formula & method & remark & estimated Tauc gap energy ET [eV] \\
\hline
amorphous Sn49As44Ge7 oxide & ML-r2SCAN with HSE06's shift & a learned potential made the glass; this method failed a lab check & 3.0 \\